monolayer α-In2Se3 (tetrahedral In down) on Hf(0001) / ML-r2SCAN+rVV10 / unrelaxed work of adhesion 5.55 J/m^2
TiTe2/SnSe2 monolayer junction / ML-r2SCAN+rVV10 / unrelaxed work of adhesion 0.25 J/m^2
monolayer Bi2Te3 on ZrSiS / ML-r2SCAN+rVV10 / unrelaxed work of adhesion 0.31 J/m^2
As (01-12)/ZrSe3 monolayer junction / ML-r2SCAN+rVV10 / unrelaxed work of adhesion 0.42 J/m^2
monolayer GaTe on Sc(0001) / ML-r2SCAN+rVV10 / unrelaxed work of adhesion 2.90 J/m^2
Os (0001)/ZrS3 monolayer junction / ML-r2SCAN+rVV10 / unrelaxed work of adhesion 2.80 J/m^2
Y (10-10)/PtS2 monolayer junction / ML-r2SCAN+rVV10 / unrelaxed work of adhesion 5.84 J/m^2
monolayer GaS on Ag(100) / ML-r2SCAN+rVV10 / unrelaxed work of adhesion 0.47 J/m^2
Co (0001)/ZrNCl monolayer junction / ML-r2SCAN+rVV10 / unrelaxed work of adhesion 0.34 J/m^2
Ga (010)/antimonene monolayer junction / ML-r2SCAN+rVV10 / unrelaxed work of adhesion 0.97 J/m^2
Fe (110)/Bi2Se3 monolayer junction / ML-r2SCAN+rVV10 / unrelaxed work of adhesion 3.61 J/m^2
NiAl (110)/WS2 monolayer junction / ML-r2SCAN+rVV10 / unrelaxed work of adhesion 0.58 J/m^2
Pd (110)/SnS2 monolayer junction / ML-r2SCAN+rVV10 / unrelaxed work of adhesion 1.96 J/m^2
CoSi2 (110)/ZrS2 monolayer junction / ML-r2SCAN+rVV10 / unrelaxed work of adhesion 0.78 J/m^2
PdBi2/ZrSe2 monolayer junction / ML-r2SCAN+rVV10 / unrelaxed work of adhesion 0.46 J/m^2
monolayer PtS2 on Hf(0001) / ML-r2SCAN+rVV10 / unrelaxed work of adhesion 4.92 J/m^2
Mo (111)/MoS2 monolayer junction / ML-r2SCAN+rVV10 / unrelaxed work of adhesion 2.12 J/m^2
Ca2N/WSSe monolayer (Se side down) junction / ML-r2SCAN+rVV10 / unrelaxed work of adhesion 1.08 J/m^2
V (110)/PtS2 monolayer junction / ML-r2SCAN+rVV10 / unrelaxed work of adhesion 5.02 J/m^2
Y (0001)/Bi2Te3 monolayer junction / ML-r2SCAN+rVV10 / unrelaxed work of adhesion 3.52 J/m^2
Rh (100)/InSe monolayer junction / ML-r2SCAN+rVV10 / unrelaxed work of adhesion 1.89 J/m^2
CuZn (110)/BiOI monolayer junction / ML-r2SCAN+rVV10 / unrelaxed work of adhesion 0.34 J/m^2
monolayer PdSe2 on Ir(111) / ML-r2SCAN+rVV10 / unrelaxed work of adhesion 2.70 J/m^2
Tl (0001)/SnSe monolayer junction / ML-r2SCAN+rVV10 / unrelaxed work of adhesion 0.54 J/m^2
Hf (10-10)/ZrS3 monolayer junction / ML-r2SCAN+rVV10 / unrelaxed work of adhesion 6.53 J/m^2
monolayer WSi2N4 on Zn(0001) / ML-r2SCAN+rVV10 / unrelaxed work of adhesion 0.38 J/m^2
monolayer Sb2Te3 on Pd(111) / ML-r2SCAN+rVV10 / unrelaxed work of adhesion 1.89 J/m^2
Os (0001)/PtTe2 monolayer junction / ML-r2SCAN+rVV10 / unrelaxed work of adhesion 1.83 J/m^2
Fe (100)/ZrSe2 monolayer junction / ML-r2SCAN+rVV10 / unrelaxed work of adhesion 1.62 J/m^2
Sb (01-12)/PdS2 monolayer junction / ML-r2SCAN+rVV10 / unrelaxed work of adhesion 0.36 J/m^2
Ca2N/BiOCl monolayer junction / ML-r2SCAN+rVV10 / unrelaxed work of adhesion 2.09 J/m^2
Y (10-10)/h-BN monolayer junction / ML-r2SCAN+rVV10 / unrelaxed work of adhesion 0.82 J/m^2